Estimates, from a fitted model

# ML-estimated Debye temperature [kelvin]
Al5CoCuFeMn0.4Si0.6Ni: 490
TeSbIr [P21/c]: 301
Ba0.4Yb0.6Pb3: 130
Ho3Mn6FeGe8: 355
Na4Cd13As10: 193
Ru0.6Pt0.4: 413
LaF13: 181
DySi2Ir3: 360
LiFeSb: 261
NaTb2Ag3Te5 [Cmcm]: 174
Dy3Co1.41Si2.59: 359
Yb5Sb3Ag [P6_3/mcm]: 189
CuSi: 431
TaSe1.05S0.95: 210
NiCd3: 227
KLi3Se2 [C2/m]: 311
FCl: 167
FeRhAl4Ge2 [P4/mmm]: 398
HfVNi: 285
InPtNd: 204
Ti2PtC [P6_3/mmc]: 440
Tb2Nb7B6C4: 602
TaGeSe2: 219
TeAs2: 222
La0.9Mn0.1Se: 224
Sc2Co21B9: 540
Lu0.2Sc0.8MnSi: 444
CoGe3PtO9: 497
CrOTe4 [P2/m]: 182
Rh0.33Pb2.67: 102
GeO3Tl2: 177
Ho5KS8: 265